These calculated values have been blurred a little, so none is exact

HfZrO4 (Pc), F_O-O_i pair, an ordered alloy; approximate HSE06 (remark: F_O–O_i(-1) has rearranged away from the named sites); energy released by the reaction F_O(+1) + O_i(-2) → F_O–O_i(-1) 1.14 eV